{"compound": "ordered Hf0.75Zr0.25S2", "space_group": "R-3m, #166", "system": "H_i defect", "method": "ML-r2SCAN+rVV10 with HSE06 band edges", "remark": "further charges may be stable", "transition level above valence band (0/-1) [eV]": 1.67}
{"compound": "magnesium aluminate", "space_group": "Fd-3m, #227", "system": "N_O defect", "method": "ML-r2SCAN with HSE06 band edges", "remark": "further charges may be stable", "transition level above valence band (0/-1) [eV]": 2.87}
{"compound": "ordered ZnTe0.5Se0.5", "space_group": "I-42d, #122", "system": "N_Se defect", "method": "ML-HSE", "remark": "further charges may be stable", "transition level above valence band (0/-1) [eV]": 0.05}
{"compound": "RuW7S16", "space_group": "Amm2, #38", "system": "W_Ru defect", "method": "ML-HSE", "remark": "further charges may be stable", "transition level above valence band (0/-1) [eV]": 1.18}
{"compound": "YBiSe3", "space_group": "P2_1/m, #11", "system": "Se_Bi defect", "method": "ML-HSE", "remark": "further charges may be stable", "transition level above valence band (0/-1) [eV]": 0.92}
{"compound": "CaMg4S5", "space_group": "C2/m, #12", "system": "Li_Mg defect", "method": "ML-r2SCAN+rVV10 with HSE06 band edges", "remark": "further charges may be stable", "transition level above valence band (0/-1) [eV]": 0.41}
{"compound": "potassium hexafluorogermanate", "space_group": "P-3m1, #164", "system": "Ga_Ge defect", "method": "ML-DD-RSH-CAM", "remark": "further charges may be stable", "transition level above valence band (0/-1) [eV]": 4.90}
{"compound": "ordered In0.75Ga0.25P", "space_group": "P-43m, #215", "system": "Mg_Ga defect", "method": "ML-HSE", "remark": "further charges may be stable", "transition level above valence band (0/-1) [eV]": 0.05}